{"compound": "Li4Be3O5", "space_group": "Imm2, no. 44", "method": "ML-r²SCAN", "static dielectric constant": 7.4}